Surrogate-model predictions

- Pd3Te2(010) deposited on FeCo(110): estimated r2SCAN+rVV10 interfacial work of separation 2.77 J/m^2
- Pm-3m FeCo(110) on Fm-3m K2O(111): estimated r2SCAN+rVV10 (remark: this method failed a lab check: work of separation) interfacial work of separation 0.71 J/m^2
- MgWO4(010) deposited on BP(110): estimated r2SCAN+rVV10 interfacial work of separation 0.42 J/m^2
- Yb(100) deposited on CaGe2O5(010): estimated r2SCAN+rVV10 (remark: this method failed a lab check: work of separation) interfacial work of separation 1.14 J/m^2
- AlN(11-20) deposited on LaGaO3(110): estimated r2SCAN+rVV10 interfacial work of separation 2.28 J/m^2
- MnPt(101) deposited on Nb2O5(100): estimated r2SCAN+rVV10 (remark: this method failed a lab check: work of separation) interfacial work of separation 1.4 J/m^2
- ThNi2(0001) deposited on NiAs(10-11): estimated r2SCAN+rVV10 interfacial work of separation 3.41 J/m^2
- BaSnO3(100) deposited on LiAlSi(100): estimated r2SCAN+rVV10 interfacial work of separation 3.24 J/m^2
- V3Sb(111) deposited on NbSe2(0001): estimated r2SCAN+rVV10 interfacial work of separation 2.33 J/m^2
- Mo2B(211) deposited on Ho(0001): estimated r2SCAN+rVV10 interfacial work of separation 3.66 J/m^2
- Re(0001) deposited on TiAl-terminated antiperovskite-structured Ti3AlC(111): estimated r2SCAN+rVV10 (remark: this method has passed no lab check, and failed one on pairs that react) interfacial work of separation 5.19 J/m^2
- Pd(100) deposited on Y3Ge5(011): estimated r2SCAN+rVV10 interfacial work of separation 3.81 J/m^2
- ThP(100) deposited on tetragonal BaTiO3(110): estimated r2SCAN+rVV10 (remark: this method failed a lab check: work of separation) interfacial work of separation 1.78 J/m^2
- KPrO2(0001) deposited on cubic GaN(110): estimated r2SCAN+rVV10 interfacial work of separation 0.65 J/m^2
- Re(0001) deposited on C49-structured HfSi2(101): estimated r2SCAN+rVV10 (remark: this method has passed no lab check, and failed one on pairs that react) interfacial work of separation 3.72 J/m^2
- P-62m Pd2Si(10-10) on Pmn21 WTe2(001): estimated r2SCAN+rVV10 interfacial work of separation 1.26 J/m^2
- Pnnm CrB4(101) on Fd-3m LaPt2(110): estimated r2SCAN+rVV10 interfacial work of separation 3.04 J/m^2
- Pm-3m ZrRu(110) on I4/mmm VNi3(101): estimated r2SCAN+rVV10 interfacial work of separation 4.54 J/m^2
- Ho(10-10) deposited on LaNi2(100): estimated r2SCAN+rVV10 interfacial work of separation 2.75 J/m^2
- Ti2O(10-10) deposited on Te2SO7(010): estimated r2SCAN+rVV10 (remark: this method failed a lab check: work of separation) interfacial work of separation 1.4 J/m^2
- Pm-3m LuMg(100) on Pm-3m YbIn(110): estimated r2SCAN+rVV10 interfacial work of separation 2.1 J/m^2
- Re(0001) deposited on Hf(10-11): estimated r2SCAN+rVV10 interfacial work of separation 4.99 J/m^2
- TiSe(10-10) deposited on TiB2(10-12): estimated r2SCAN+rVV10 interfacial work of separation 2.32 J/m^2
- HfSi(110) deposited on SrPd2(100): estimated r2SCAN+rVV10 interfacial work of separation 2.55 J/m^2
- Nb2C(100) deposited on Ba2TiO4(001): estimated r2SCAN+rVV10 (remark: this method failed a lab check: work of separation) interfacial work of separation 1.62 J/m^2
- Pm-3m Ti3AlN(111) on C2/m Ni3Sn4(001): estimated r2SCAN+rVV10 interfacial work of separation 3.07 J/m^2
- PdTe2(0001) deposited on PtTe(0001): estimated r2SCAN+rVV10 interfacial work of separation 0.71 J/m^2
- Pd3Te2(010) deposited on InGa3N4(010) [wurtzite (11-20)]: estimated r2SCAN+rVV10 (remark: this method failed a lab check: work of separation) interfacial work of separation 1.51 J/m^2
- MoN(10-10) deposited on NiB(010): estimated r2SCAN+rVV10 interfacial work of separation 3.1 J/m^2
- HfRu(100) deposited on TaTe4(100): estimated r2SCAN+rVV10 interfacial work of separation 2.11 J/m^2
- Dy(0001) deposited on W2C(101): estimated r2SCAN+rVV10 interfacial work of separation 4.25 J/m^2
- I4/mmm Pt2Si(112) on P63/mmc YCuO2(11-20): estimated r2SCAN+rVV10 (remark: this method failed a lab check: work of separation) interfacial work of separation 1.34 J/m^2